Properties predicted by machine learning for possibly hypothetical materials (not calculations)

Task: estimate the ML-HSE06 result for melt-quenched amorphous Si0.39Mg0.35Ta0.26Ox (remark: a learned potential made the glass).
Answer: predicted gap with tail states 5.15 eV

Task: estimate the ML-HSE06 result for melt-quenched amorphous Si-Mg-O-N (cation ratio Si:Mg = 81:19, N/(N+O) = 0.08) (remark: a learned potential made the glass).
Answer: predicted gap with tail states 5.00 eV

Task: estimate the ML-HSE06 result for melt-quenched amorphous Ge0.68Sc0.26Ti0.06Ox (remark: a learned potential made the glass).
Answer: predicted gap with tail states 4.74 eV

Task: estimate the ML-HSE06 result for amorphous Ge31As18Ga30S21 (remark: a learned potential made the glass).
Answer: predicted band gap Eg excluding band-tail states 1.89 eV

Task: estimate the ML-HSE06 result for melt-quenched amorphous Si-Al-Ta-O-N (cation ratio Si:Al:Ta = 70:17:13, N/(N+O) = 0.1) (remark: a learned potential made the glass).
Answer: predicted gap with tail states 4.21 eV

Task: estimate the ML-r²SCAN result for melt-quenched amorphous Si0.53Sr0.26Mg0.21Ox (remark: a learned potential made the glass).
Answer: predicted gap with tail states 4.34 eV

Q: What does ML-r2SCAN+D3 give for melt-quenched amorphous Si–Te–S (15 at.% Si, 70 at.% Te and 15 at.% S) (remark: a learned potential made the glass)?
A: The predicted band gap Eg excluding band-tail states is 1.12 eV.

Task: estimate the ML-r2SCAN+D3 result for melt-quenched amorphous Ga–As–Te–Se (12 at.% Ga, 21 at.% As, 36 at.% Te and 31 at.% Se) (remark: a learned potential made the glass).
Answer: predicted band gap Eg excluding band-tail states 1.17 eV

Q: What does ML-r2SCAN+D3 give for melt-quenched amorphous Ga–As–Sb–Se (15 at.% Ga, 65 at.% As, 8 at.% Sb and 12 at.% Se) (remark: a learned potential made the glass)?
A: The predicted band gap Eg excluding band-tail states is 1.36 eV.

Task: estimate the ML-HSE06 result for amorphous Mg41Al39Si20 oxide (remark: a learned potential made the glass).
Answer: predicted gap with tail states 5.07 eV

Task: estimate the ML-r2SCAN+D3 result for melt-quenched amorphous Ge–As–Se–S (9 at.% Ge, 11 at.% As, 52 at.% Se and 28 at.% S) (remark: a learned potential made the glass).
Answer: predicted band gap Eg excluding band-tail states 1.88 eV

Task: estimate the ML-HSE06 result for melt-quenched amorphous Ge–Te–Se (51 at.% Ge, 26 at.% Te and 23 at.% Se) (remark: a learned potential made the glass).
Answer: predicted band gap Eg excluding band-tail states 1.44 eV

Q: What does ML-r²SCAN give for amorphous Si91S9 oxide (remark: a learned potential made the glass)?
A: The predicted gap with tail states is 5.12 eV.

Task: estimate the ML-HSE06 result for melt-quenched amorphous As–Te (14 at.% As and 86 at.% Te) (remark: a learned potential made the glass).
Answer: predicted band gap Eg excluding band-tail states 1.14 eV

Q: What does ML-HSE06 give for melt-quenched amorphous Ge–Te–Se (23 at.% Ge, 15 at.% Te and 62 at.% Se) (remark: a learned potential made the glass)?
A: The predicted band gap Eg excluding band-tail states is 2.09 eV.

Q: What does ML-r²SCAN give for melt-quenched amorphous Si-Ta-O-N (cation ratio Si:Ta = 89:11, N/(N+O) = 0.25) (remark: a learned potential made the glass)?
A: The predicted gap with tail states is 2.59 eV.

Q: What does ML-r2SCAN+D3 give for melt-quenched amorphous Ga–As–Te–Se (6 at.% Ga, 48 at.% As, 12 at.% Te and 34 at.% Se) (remark: a learned potential made the glass)?
A: The predicted band gap Eg excluding band-tail states is 1.38 eV.

Task: estimate the ML-r²SCAN result for amorphous Sc37Y25Si24Al14 oxide (remark: a learned potential made the glass).
Answer: predicted gap with tail states 4.33 eV

Task: estimate the ML-r²SCAN result for melt-quenched amorphous Si0.48Y0.44Ti0.08Ox (remark: a learned potential made the glass).
Answer: predicted gap with tail states 3.51 eV

Q: What does ML-r²SCAN give for melt-quenched amorphous Si-Sc-O-N (cation ratio Si:Sc = 58:42, N/(N+O) = 0.4) (remark: a learned potential made the glass)?
A: The predicted gap with tail states is 3.08 eV.

Q: What does ML-r²SCAN give for melt-quenched amorphous Si-Ta-Mg-O-N (cation ratio Si:Ta:Mg = 54:29:17, N/(N+O) = 0.38) (remark: a learned potential made the glass)?
A: The predicted gap with tail states is 2.58 eV.

Q: What does ML-r²SCAN give for melt-quenched amorphous Ge0.48Ti0.4La0.12Ox (remark: a learned potential made the glass)?
A: The predicted gap with tail states is 3.29 eV.

Q: What does ML-HSE06 give for amorphous Al49Y35Si13Sc3 oxide (remark: a learned potential made the glass)?
A: The predicted gap with tail states is 5.39 eV.

Q: What does ML-HSE06 give for melt-quenched amorphous Ge-Al-O-N (cation ratio Ge:Al = 94:6, N/(N+O) = 0.05) (remark: a learned potential made the glass)?
A: The predicted gap with tail states is 4.28 eV.

Q: What does ML-r²SCAN give for amorphous As71Mg29 oxynitride with 33% N (remark: a learned potential made the glass)?
A: The predicted gap with tail states is 2.58 eV.

Task: estimate the ML-r2SCAN+D3 result for melt-quenched amorphous Ge–As–Te–Se (10 at.% Ge, 26 at.% As, 14 at.% Te and 50 at.% Se) (remark: a learned potential made the glass).
Answer: predicted band gap Eg excluding band-tail states 1.54 eV

Task: estimate the ML-HSE06 result for amorphous Y48Sb31Al21 oxide (remark: a learned potential made the glass).
Answer: predicted gap with tail states 4.44 eV

Q: What does ML-r²SCAN give for melt-quenched amorphous gallium yttrium lanthanum oxide (Y/(Ga+Y+La) = 0.11, La/(Ga+Y+La) = 0.08) (remark: a learned potential made the glass)?
A: The predicted gap with tail states is 3.41 eV.

Task: estimate the ML-r²SCAN result for amorphous Al58As27Y15 oxide (remark: a learned potential made the glass).
Answer: predicted gap with tail states 3.88 eV

Q: What does ML-HSE06 give for melt-quenched amorphous Sb–P (85 at.% Sb and 15 at.% P) (remark: a learned potential made the glass)?
A: The predicted band gap Eg excluding band-tail states is 1.24 eV.

Task: estimate the ML-HSE06 result for amorphous Se19S81 (remark: a learned potential made the glass).
Answer: predicted band gap Eg excluding band-tail states 3.09 eV

Task: estimate the ML-HSE06 result for amorphous Se58Sr42 oxynitride with 29% N (remark: a learned potential made the glass).
Answer: predicted gap with tail states 3.52 eV